Neither calculated nor measured, every value below is a machine-learned model's estimate of what the named method would find. Some random noise has been added.

In this work, the binding energy (drop in energy from two distant neutral defects to one neutral pair) for the nearest-neighbour pair of the Au-on-Zr substitution and one Ge atom in place of a host Hf atom in HfZrO4 (Pc) at the surrogate HSE06 level is about 0.2 eV.
If you need the neutral-pair binding energy (positive when the pair is more stable than its separate neutral parts) for a complex of interstitial Fe and substitutional Na on the Si site at nearest-neighbour separation in Si2N2O, surrogate HSE06 gives about 8.7 eV.
With exchange and correlation described by surrogate HSE06, the pair binding energy (energy of the isolated neutral defects minus that of the neutral pair) for a complex of Pt occupying one Si site and the Sn_Zr substitutional defect at nearest-neighbour separation in zircon, ZrSiO4 is 0.3 eV.
The surrogate HSE06 functional places the defect binding energy (pair and separate parts all uncharged, positive means bound) for Ru occupying one Ti site immediately neighbouring the Co_i defect in TiO2 (P42/mnm) at 3.0 eV.
Evaluating the neutral complex binding energy for an extra Sc atom between lattice sites immediately neighbouring one F atom in place of a host O atom in cuprite Cu2O with surrogate HSE06 gives 2.1 eV.
The defect-pair binding energy (all species neutral, positive for attraction) that surrogate HSE06 assigns to a complex of the Sb monovacancy and the Ga vacancy at nearest-neighbour separation in GaSb is 2.10 eV.
Density functional theory with surrogate HSE06 puts the pair binding energy for Sb on the Al sublattice in the first coordination shell of Zn at an interstitial site in wurtzite AlN (remark: all defects neutral) at about 0.04 eV.
As for AlAs with Au substituting for Al sitting right next to Mg occupying one Al site (remark: all defects neutral), the pairwise binding energy with surrogate HSE06 comes out at about 0.5 eV.
Surrogate HSE06 puts the defect-defect binding energy for the nearest-neighbour configuration of F on the C sublattice and the W interstitial in 4H-SiC (remark: all defects neutral) at 3.9 eV.
